README: all listed values are machine-learned estimates of what the stated method would give and should not be cited as calculations or measurements. Some random noise has been added.

Evaluating the incremental binding energy (separate cluster and interstitial minus the combined complex, all neutral) for silicon containing one Au atom in an interstitial position attached to the GaV cluster with ML-estimated HSE06 gives 5.5 eV.
Question: For the Pd interstitial adjacent to a single Zn interstitial in silicon, what is the pair binding energy (neutral charge states, negative if unbound) in ML-estimated HSE06? Answer: 1.1 eV.
Entry for one Al atom in an interstitial position and N on the O sublattice side by side in rock-salt MgO: ML-estimated HSE06 neutral-pair binding energy (positive when the pair is more stable than its separate neutral parts) = 5.5 eV.
The ML-estimated r2SCAN number for the interfacial segregation energy (energy at the preferred interface site, taking the semiconductor interior as zero) of the Sn-on-Ge substitution located at the Ge(111)/C49-TiSi2 boundary (remark: an idealized interface) is about 0.08 eV.
For B occupying one Ge site placed at the amorphous Al0.8Y0.2O1.5-on-Ge(001) interface (remark: an idealized interface; a learned potential made the glass), we find the ML-estimated r2SCAN interfacial segregation energy to be -1.8 eV.
The table lists the ML-estimated HSE06 neutral-state binding energy for the nearest-neighbour configuration of the F-on-Ge substitution and Sc on the Ge sublattice in SiGe (F-43m) as about 3.2 eV.
The table lists the ML-estimated HSE06 neutral complex binding energy for a pair of adjacent defects in SiGe comprising interstitial O and a single Ca atom replacing Ge as 1.8 eV.
At the ML-estimated r2SCAN+rVV10 level, the relaxed work of separation for the Au(001)/caesium chloride-type RuSi(110) interface with 8.4 atoms of Si per square nanometre (remark: this method has passed no lab check, and failed one on pairs that react) is about 2.61 J/m2.
System: the In(101)-on-tetragonal zirconia-type HfO2(101) interface carrying 0.92 ML of O (remark: this method failed a lab check: a work of adhesion's change between two substrates); functional: ML-estimated r2SCAN+rVV10; interfacial work of separation (both surfaces relaxed, impurity retained by the one that binds it more strongly): about 1.3 J/m2.
For an interface between Sr5Si3 and SiGe(001) containing N on the Si sublattice (remark: an idealized interface), ML-estimated r2SCAN gives the segregation energy (energy change on moving the dopant from inside the semiconductor to its most stable interface site) as about -3.30 eV.
Next is Zn substituting for Si sitting between the Nb3Sn film and the Si(001) surface (remark: an idealized interface), where ML-estimated r2SCAN puts the segregation energy per atom (most stable interface position minus a position inside the semiconductor) at -2.06 eV.
Checked the ML-estimated HSE06 neutral-pair binding energy for an interstitial W atom as a nearest neighbour of a substitutional Ru atom in Ge (Fd-3m) and got about 2.0 eV.
Method: ML-estimated HSE06; property: defect-pair binding energy (all species neutral, positive for attraction); structure: a complex of a single Cl atom replacing Se and interstitial Sc at nearest-neighbour separation in ZnSe; value: 0.1 eV.
At the ML-estimated HSE06 level, the complex binding energy (sum of the two neutral formation energies minus that of the neutral pair) for a single Zr adatom and Sn at a site normally held by Te side by side in monolayer MoTe2 is about -0.20 eV.
